Values estimated by a neural network.

ML-r²SCAN+rVV10 with HSE06 band edges run on Ti₃AlN(100) on BaMg₂Sb₂(0001) (remark: this method failed a lab check) finished: electron barrier = 0.21 eV
ML-r²SCAN run on MgSrPd2As2 [P-3m1], (01-12) surface finished: adsorption energy of CH3 by r2SCAN = 0.67 eV
ML-r²SCAN+rVV10 with HSE06 band edges run on RuAl(110) in contact with Sc₂Si₂O₇(111) finished: electron barrier = 2.20 eV
ML-r²SCAN run on Ba2SnO4 [P42/ncm] finished: mean lattice thermal conductivity with one isotope of each element at 300 K by the Boltzmann equation in r2SCAN = 3.5 W/(m K)